crystal & symmetry & system & functional & remark & result \\
\hline
Zn$_2$Na$_2$TeO$_6$ (001) surface & C2/m, monoclinic & from the bulk band edges & ML-HSE06 hybrid DFT & - & ionization potential 4.31 eV \\
InMnYTe$_3$ (121) surface & Pnma, orthorhombic & - & ML-r2SCAN+rVV10 & - & ionization potential 4.86 eV \\
CrRbF$_6$ & C2/m, monoclinic & neutral vacancy on the Cr sublattice (V$_{Cr}$), Cr-rich & ML-r2SCAN+U & - & defect formation energy 13.09 eV \\
CaPr2Cu2O6 & I4/mmm & Ca and Pr on each other's sites, charge: 0 & ML-r2SCAN meta-GGA & - & energy to exchange two nearby atoms 0.59 eV \\
CsSc2Hf5N8 & Cmc21 & - & ML-r2SCAN meta-GGA & - & estimated band gap 0.00 eV \\
K$_2$GeSe$_3$ & P$\bar{1}$, triclinic & N incorporated on the Se sublattice (N$_{Se}$) & ML-HSE06 hybrid DFT & further charges may be stable & transition level above valence band (0/-1) 1.15 eV \\
crystalline In on amorphous Al2O3 & - & - & ML-r2SCAN meta-GGA & a learned potential made the glass & unrelaxed work of separation 0.38 J/m² \\
In$_x$Al$_{1-x}$As (x = 0.0625)/Hg$_x$Zn$_{1-x}$S (x = 0.375) heterojunction on GaSb(001) & - & - & ML-HSE06 + SOC & this method failed a lab check & electron barrier from the first layer into the second -0.75 eV \\
amorphous B71Y29 oxide & - & - & ML-r2SCAN meta-GGA & a learned potential made the glass & static dielectric constant 8.3 \\
Sc5CCl8 & C2/m & - & ML-r2SCAN meta-GGA & - & shear modulus 25.9 GPa \\
V$_3$AlSc$_2$O$_{12}$ & C2/m, monoclinic & - & ML-r2SCAN+U & - & energy of formation -2.92 eV per atom \\
Si$_5$ZnPt$_2$ & I4/mmm, tetragonal & - & ML-r2SCAN meta-GGA & - & bulk modulus 132 GPa \\
Pmn21 WTe2(001) on Fd-3m C(111) & - & - & ML-r2SCAN+rVV10 & this method failed a lab check & work of separation 1.20 J/m² \\
Pd$_5$Sn$_{10}$Mg$_2$Ca$_3$ & P4/mmm, tetragonal & - & ML-r2SCAN meta-GGA & - & plasma frequency 3.97 eV \\
Cmcm TiSi$_2$(001) on top of C2/c BiVO$_4$(11$\bar{1}$) & - & - & ML-r2SCAN+rVV10 & this method failed a lab check & work of separation 1.20 J/m² \\
Zn$_8$MgCa$_7$O$_{16}$ & P1, triclinic & - & ML-r2SCAN meta-GGA & - & mean electron mass 0.39 electron masses \\
Sc3CuSi3 & C2/m & - & ML-r2SCAN meta-GGA & - & estimated band gap 0.00 eV \\
Sb & R$\bar{3}$m, rhombohedral & dilute-limit Zr incorporation & ML-r2SCAN+rVV10 & - & heat of solution from its element 0.27 eV \\
Ga$_2$AgLiS$_4$ & Pmn2$_1$, orthorhombic & - & ML-r2SCAN meta-GGA & - & shear modulus 22.9 GPa \\
Fm-3m K2SiF6(111) on Fm-3m ZrO2(111) & - & - & ML-r2SCAN+rVV10 with HSE06 band edges & - & valence offset (film less substrate) -2.21 eV \\
Zn$_3$Ag$_8$Ba$_3$ & Immm, orthorhombic & - & ML-r2SCAN meta-GGA & - & energy of formation -0.18 eV per atom \\
Cs$_4$SiGe$_3$Bi$_4$Se$_{16}$ & Fdd2, orthorhombic & - & ML-HSE06 hybrid DFT & - & estimated band gap 2.07 eV \\
TlSbS & Pbcn, orthorhombic & - & ML-r2SCAN meta-GGA & - & shear modulus 9.7 GPa \\
Hf$_3$SrN$_4$ (01$\bar{1}$5) surface & R$\bar{3}$m, rhombohedral & - & ML-r2SCAN meta-GGA & - & work function 2.37 eV \\